Estimated by a model fitted to DFT

o-hafnium dioxide (Pca21), Mg–Mo complex (Mg_{Hf}–Mo_{Hf}); surrogate HSE06; pairing energy for (Mg_{Hf}–Mo_{Hf})′′′′ formed from Mg_{Hf}′′ + Mo_{Hf}′′ (positive if bound): -0.47 eV